{"formula": "LuB", "sg": "#63", "xc": "ML-DFT (r2SCAN)", "bulk modulus [GPa]": 95}
{"formula": "PmAg4Cd", "sg": "F-43m", "xc": "ML-DFT (r2SCAN)", "bulk modulus [GPa]": 89}
{"formula": "CaGeSe2", "sg": "#166", "xc": "ML-r2SCAN+rVV10", "bulk modulus [GPa]": 60}
{"formula": "Rh2GaP", "sg": "#31", "xc": "ML-r2SCAN+rVV10", "bulk modulus [GPa]": 187}